CeBiNS$_{2}$ (space group P-1, no. 2) by ML-r2SCAN+rVV10 → electron effective mass 16 m_0
ordered Sn$_{0.8}$Ge$_{0.2}$S (space group I4, no. 79) by ML-r2SCAN+rVV10 → electron effective mass 0.24 m_0